Estimates, from a fitted model

# ML-estimated band gap [electron-volts]; ML-estimated Young's modulus [GPa]; ML-estimated total thermal conductivity [W m⁻¹ K⁻¹]
Cs₃InSbBr₉ is 2.50, 18.8, 0.27
Ba₂V₁.₉Si₀.₁Te₂O₁₁ is 3.14, 60, 1.5
Sb₁.₇La₀.₃Te₂Se is 0.44, 51, 0.70
Ho1.9Er0.1S3 is 2.54, 94, 1.7
Rb4Sc6Pb3O17 is 2.86, 125, 2.5
Rb₃AlAs₂ is 1.25, 20.5, 0.9
As₀.₆Ga₀.₄N is 2.80, 151, 11
Cs₂Zn(SnSe₃)₂ is 2.03, 26.1, 0.57
Ca2NbBiO6 is 3.07, 141, 1.3
InHg₄As₃.₄₈Br₂.₅₂ is 1.60, 34.8, 0.57
LaAsPt₃O₁₀ is 2.18, 122, 4.7
Ge2Sb2Te2S3 is 0.95, 43.8, 0.71
FeGa₂.₉₈Al₀.₀₂ is 0.41, 175, 3.2
ZnSb₂MnO₇ is 2.51, 184, 4.7
InAs₀.₁₂P₀.₈₈ is 1.23, 83, 17
Cd3HTe2Cl is 1.81, 28.9, 0.66
CeBe₀.₁₂Zn₂.₈₈P₃ is 0.52, 108, 2.8
Ti₂SiCdS₄ is 0.93, 96, 2.2
Ni₂Ta₃.₈₈P₀.₁₂O₁₁ is 3.56, 226, 3.9
K₂Hg₃S₄ is 2.53, 32.9, 0.61
Ga₀.₅Fe₁.₅O₃ is 2.22, 215, 8
SrSn0.74Al0.26O3 is 4.29, 214, 3.3
La₅.₅₂Y₀.₄₈BN₃O₆ is 2.58, 144, 1.9
Sr₀.₂Cd₀.₈O is 2.54, 132, 3.4